orthorhombic HfTe5 (010) on top of orthorhombic SrSnO3 (010) | ML-r2SCAN+rVV10 with HSE06 band edges (remark: this method failed a lab check) | barrier height Φ_Bn: 1.5 eV